About these data: all values are estimated by a machine-learned model of the named method and are neither calculated nor measured. Some random noise has been added.

At the estimated HSE level, the E_bind (positive = bound) for neutral pair from neutral constituents for interstitial Hf next to interstitial W in diamond-cubic Ge (Fd-3m) is about 1.59 eV.
For the Si-Si pair (Si(O)–Si(O)) in HfO2 (Pca21, no. 29), the binding energy (neutral defects, positive if bound) expected from estimated HSE is -0.3 eV.
For the Sn (100)/HfGeO4 (001) interface after the addition of 11.7 atoms of Ti per square nanometre (remark: not checked against measurements), we find the estimated r²SCAN relaxed work of adhesion to be 2.1 J m⁻².
The estimated HSE functional places the association energy (neutral defects, isolated defects minus complex) for Naᵢ–Alᵢ in zinc-blende Si₀.₅Ge₀.₅ (ordered arrangement of the alloy atoms) at about 0.92 eV.
Next is the Rh (001)/polar orthorhombic hafnia-structured ZrO2 (100) interface after the addition of H impurities at 7.8e14 cm⁻² (remark: this method failed a lab check: a work of adhesion's change between two substrates), where estimated r²SCAN+rVV10 puts the interfacial work of separation (both surfaces relaxed, impurity retained by the one that binds it more strongly) at 1.4 J m⁻².
The estimated r²SCAN+rVV10 data give the interfacial work of separation (both surfaces relaxed, impurity retained by the one that binds it more strongly) for Ag (111)/α-cristobalite-structured SiO2 (001) with O at a dose of 1.2e15 cm^-2 between film and substrate (remark: this method failed a lab check: a work of adhesion's change between two substrates) as 1.9 J m⁻².
When Ag (111) on LaAlO3 (10-14) with Cl at a dose of 4.9e14 cm^-2 trapped beneath the film (remark: this method failed a lab check: a work of adhesion's change between two substrates) is treated with estimated r²SCAN+rVV10, the interfacial work of separation is 0.76 J m⁻².
The estimated HSE functional places the E$_{b}$ (positive if bound) for neutral pair from neutral constituents for a tantalum interstitial adjacent to a gold interstitial ($\mathrm{Ta_{i}}$–$\mathrm{Au_{i}}$) in alpha-aluminium oxide (R$\bar{3}$c, #167) at 3.4 eV.
